# A fitted model's guesses (not calculations)

With ML-HSE06 hybrid DFT, we obtain for Ba2CaF8 (C2/m, monoclinic) an estimated electronic band gap of 2.41 eV.